These calculated values have been blurred a little, so none is exact

approximate HSE06 predicts that the first-neighbour pair formed by the N_C substitutional defect and a vacancy left by a missing C atom in diamond has a ε(0/-1) referenced to the valence band edge of 2.26 eV.

approximate HSE06 gives a Zn_Al substitution in wurtzite AlN (space group P63mc) a transition level for 0/-1 relative to the VBM of 1.02 eV.